These calculated values have been blurred a little, so none is exact.

With exchange and correlation described by approximate r²SCAN+rVV10 with HSE06 band edges, the conduction band offset Ec(top layer) − Ec(bottom layer) for In2Se3-tet/PtS2 bilayer is 0.1 eV.
Applied to CaFI/ZrNI bilayer, approximate r²SCAN+rVV10 with HSE06 band edges gives the conduction band offset Ec(top layer) − Ec(bottom layer) as about 2.45 eV.
Q: What is the approximate r²SCAN+rVV10 with HSE06 band edges conduction band offset Ec(top layer) − Ec(bottom layer) for SbI3 on GeBi2Te4? A: about 0.16 eV.
Method: approximate r²SCAN+rVV10 with HSE06 band edges; property: conduction band offset Ec(top layer) − Ec(bottom layer); structure: Bi2Se3 on In2Se3-oct; value: 0.52 eV.
The entry for PbBi2Te4/MoTe2 bilayer (remark: unreliable, as it has next to no gap) records the approximate r²SCAN+rVV10 with HSE06 band edges conduction band offset Ec(top layer) − Ec(bottom layer) as -0.80 eV.
Within the approximate r²SCAN+rVV10 with HSE06 band edges approximation, the conduction band offset Ec(top layer) − Ec(bottom layer) for ZrSSe on HfS2 takes the value about -0.19 eV.
Method: approximate r²SCAN+rVV10 with HSE06 band edges; property: conduction band offset Ec(top layer) − Ec(bottom layer); structure: MoxW1−xS2 (x = 0.25)/WTe2 bilayer; value: about -0.1 eV.
